Machine-learning estimates, not calculations

Crystal	Symmetry	System	Method	Binding energy, neutral complex from neutral partners [eV]
4H-SiC	P63mc	As on the C sublattice immediately neighbouring F at an interstitial site	ML-HSE06	3.78